Estimates, from a fitted model

For each compound: ML-estimated band gap [eV]; ML-estimated formation enthalpy [eV/atom]
CuBi(YS3)2 is 1.3 -1.32
CoEr3P4Rb5Se18 is 1.6 -1.05
BaN4SiTm2 is 2.9 -1.65
TbBi0.8Fe0.2O3 is 2.4 -2.58
Cs2NbCu0.94Ag0.06Se4 is 2.2 -1.08
Cs3Bi1.32Sb0.68Br9 is 2.4 -1.33
CuGa2NaS4 is 2.6 -0.96
In2FeS3.45Se0.55 is 1.3 -0.69
K0.98Rb0.02H is 5.1 -0.30
K0.16Tl3.84As3S10 is 2.0 -0.22
Ce2PtSe4 is 0.76 -1.63
Ho2ZnS3.6O0.4 is 2.9 -2.11
CoSn2(AsO5)2 is 2.9 -1.64
Zn2GaAgO4 is 2.3 -1.59
InSe0.1Te0.9 (P-6m2) is 0.67 -0.40
Ba3.16La0.33Sn0.67Sb1.84Se8 is 1.3 -1.35
CoTlO2 is 1.2 -1.02
K2TaCu0.1Ag0.9S4 is 2.8 -1.13
CaCrO6Pd is 1.2 -1.74
Rb0.4Cs0.6Cl is 8.1 -2.27
Cu0.66Ni0.22Al0.815Ge0.17O2 is 2.8 -2.27
CeHO4.9SSe0.1 is 3.9 -2.32
Be0.3Zn0.7O is 4.2 -2.18
Co0.44Ni0.56SeO3 is 3.6 -1.10